Machine-learning estimates, not calculations

| Crystal | Space group | Case | Functional | Result |
|---|---|---|---|---|
| HfZrO4 | Pc | nearest-neighbor pair of a Zn atom occupying a Zr site and substitutional In on the Hf sublattice, an ordered alloy | ML-HSE06 | binding energy of the pair in charge state -1 0.48 eV |
| 2H-MoS2 | - | nearest-neighbor pair of W replacing a Mo atom and Cl in place of one S atom | estimated HSE06 | binding energy associated with Cl_S(+1) + W_Mo(0) → Cl_S–W_Mo(+1) -0.01 eV |
| zincite (ZnO) | - | F on O's site next to interstitial Cu | ML-HSE06 | fixed-charge binding energy (q = +3) -1.08 eV |
| 4H-SiC | P63mc | Se-on-Si substitution with the Cl_C substitutional defect as its nearest neighbour | estimated HSE06 | fixed-charge binding energy (q = +2) 1.81 eV |
| α-Al2O3 | - | Ca occupying one Al site in the first coordination shell of substitutional Ag on the Al site | surrogate HSE06 | binding energy (positive if they attract) (Fermi level at the conduction band's bottom) -0.68 eV |
| polar orthorhombic HfO2 | - | C on the Hf sublattice and a single Nb atom replacing Hf side by side | ML-predicted HSE06 | binding energy (positive if they attract) (C_Hf(-4) + Nb_Hf(-1) → C_Hf–Nb_Hf(-5)) 0.37 eV |
| ZB InP | - | Hf-on-In substitution and an extra Cr atom between lattice sites side by side | ML-predicted HSE06 | binding energy with the Fermi level at the conduction band's bottom 0.21 eV |
| wurtzite GaN | - | nearest-neighbor pair of a Cu interstitial and substitutional Fe on the Ga sublattice | ML-HSE06 | energy lowering upon pairing, Fe_Ga(0) + Cu_i(+1) → Fe_Ga–Cu_i(+1) 0.33 eV |
| tetragonal rutile SnO2 | - | In at a site normally held by Sn paired with substitutional La on the Sn site at nearest-neighbour distance | ML-predicted HSE06 | binding energy with the Fermi level at the conduction band's bottom -0.36 eV |
| cubic GaAs | - | Nb replacing a Ga atom beside B on the Ga site | estimated HSE06 | binding energy for all-neutral constituents 0.07 eV |
| monoclinic ZrO2 | - | nearest-neighbor pair of a zirconium atom at an interstitial site and titanium replacing a zirconium atom | ML-HSE06 | charge-conserving binding energy for Ti_Zr(-1) + Zr_i(+2) → Ti_Zr–Zr_i(+1) 1.33 eV |
| bixbyite In2O3 | - | Ge substituting for In beside a Be atom occupying an In site | ML-predicted HSE06 | binding energy, neutral complex from neutral partners 1.9 eV |
| cuprite Cu2O | - | carbon on the copper site next to a Zn_Cu substitution | surrogate HSE06 | binding energy (positive if they attract) (C_Cu(0) + Zn_Cu(+1) → C_Cu–Zn_Cu(+1)) 0.52 eV |
| silicon | - | interstitial Na directly beside the Co interstitial | ML-HSE06 | binding energy of the +2 complex -0.28 eV |
| cubic BAs | F-43m | Zn substituting for B in the first coordination shell of the Y_B substitutional defect | ML-HSE06 | binding energy of the complex formed via Y_B(0) + Zn_B(+1) → Y_B–Zn_B(+1) 0.27 eV |
| fluorite CeO2 | - | first-neighbour pair formed by interstitial F and the F_i defect | surrogate HSE06 | charge-neutral pair binding energy 1.01 eV |